Predictions of a model fitted to DFT for materials that may not exist (not first-principles results).

crystal  symmetry  method  shear modulus [GPa]
Nb2CrCoPd2O12  P63/mmc  ML-r²SCAN+rVV10  96